Q: What does ML-hybrid DFT (HSE06) give for a Br substitutional on Se (BrSe) in Mg₂P₂Se₆ (No. 148) (remark: further charges may be stable)?
A: The (+/0) level's depth below the conduction band minimum is 1.72 eV.

Task: estimate the ML-r²SCAN with HSE06 band edges result for interstitial H in Ba4Sn3O10 (I4/mmm) (remark: further charges may be stable).
Answer: (+/0) level's depth below the conduction band minimum 0.00 eV

Task: estimate the ML-r²SCAN with HSE06 band edges result for a Cl substitutional on O (ClO) in ordered Ga₀.₅Al₁.₅O₃ (No. 148) (remark: further charges may be stable).
Answer: (+/0) level's depth below the conduction band minimum 0.63 eV

Q: What does ML-DD-RSH-CAM give for a Fe substitutional on Li (FeLi) in lithium boron nitride (No. 14) (remark: further charges may be stable)?
A: The (+/0) level's depth below the conduction band minimum is 2.11 eV.